# A fitted model's guesses for possibly hypothetical materials

At the ML-r2SCAN+U level, GeV2O7 (space group I4/mcm) shows a compression modulus of 91 GPa. At the ML-HSE06 hybrid DFT level, ScTi3N3 (space group Pm-3m) shows a predicted band gap of 0.00 eV. At the ML-r2SCAN meta-GGA level, a-HfO2 with a HfPt metal gate, with 2 interfacial O atoms per nm² (remark: a learned potential made the glass; this method failed a lab check) shows a WF_eff of 3.69 eV. According to ML-r2SCAN meta-GGA, the (1 1 0) face of orthorhombic La2GaO (space group #63) has an electron work function of 2.30 eV. According to ML-r2SCANh, Sr3Sc2WO9 (space group P-3m1) has an ε_inf of 4.18. According to ML-r2SCAN+rVV10, the (1 0 2) face of chalcopyrite MgGeSb2 has a specific surface energy of 0.63 J/m². According to ML-r2SCAN meta-GGA, the (1 1 0) face of orthorhombic Ba2AlGe2 (space group #72) has an electron work function of 2.08 eV. According to ML-HSE06 hybrid DFT, a Sr-on-Ca antisite (SrCa) in monoclinic Sr3Ca2Si2N6 (space group #15) (remark: further charges may be stable) has an ε(0/1-) − E_v of 3.01 eV.